Machine-learning estimates, not calculations

alpha-quartz SiO2 [P3221], Br_O–Ga_Si pair / surrogate hybrid DFT (HSE06) / pairing energy (EF at midgap, > 0 is attractive) 2.04 eV